Rough figures, taken from calculations and perturbed at random

β-gallium oxide, zinc–nitrogen complex (Zn_Ga–N_O) / approximate hybrid DFT (HSE06) / E_b (positive means attraction) for N_O (q = +1) + Zn_Ga (q = -1) → (N_O–Zn_Ga) (q = 0): 0.32 eV
diamond (carbon), carbon–silicon complex (C_i–Si_C) / approximate hybrid DFT (HSE06) / E_b (positive means attraction) for Fermi energy at mid-gap: 1.23 eV
cubic yttrium oxide, silicon–silicon complex (Si_Y–Si_Y) / approximate hybrid DFT (HSE06) (remark: the host may rearrange around Si_Y–Si_Y(+4)) / E_b (positive means attraction) for Si_Y (q = +2) + Si_Y (q = +2) → (Si_Y–Si_Y) (q = +4): 0.35 eV
ZnTe [F-43m], vacancy of Te next to a vacancy of Te / approximate hybrid DFT (HSE06) (remark: v_Te–v_Te can rearrange into a lower defect; v_Te can rearrange into a lower defect) / E_b (positive means attraction) for V_Te (q = +2) + V_Te (q = +2) → (V_Te–V_Te) (q = +4): -1.19 eV
silicon-I, lithium–zinc complex (Li_i–Zn_Si) / approximate hybrid DFT (HSE06) / E_b (positive means attraction) for neutral pair from neutral constituents: 1.69 eV
monoclinic zirconia, fluorine–nitrogen complex (F_i–N_O) / approximate hybrid DFT (HSE06) (remark: N_O–F_i(+3) can rearrange into a lower defect; the host may rearrange around N_O–F_i(+3); N_O–F_i can rearrange into a lower defect; F_i can rearrange into a lower defect) / E_b (positive means attraction) for N_O (q = +4) + F_i (q = -1) → (N_O–F_i) (q = +3): 2.05 eV
zinc blende gallium arsenide [F-43m], silicon–beryllium complex (Si_As–Be_Ga) / approximate hybrid DFT (HSE06) / E_b (positive means attraction) for neutral pair from neutral constituents: -0.24 eV
zinc blende Si0.5Ge0.5, fluorine–vacancy complex (F_i–V_Si), ordered alloy / approximate hybrid DFT (HSE06) (remark: v_Si–F_i(0) can rearrange into a lower defect; F_i(+1) can rearrange into a lower defect; F_i can rearrange into a lower defect) / E_b (positive means attraction) for V_Si (q = -1) + F_i (q = +1) → (V_Si–F_i) (q = 0): 1.5 eV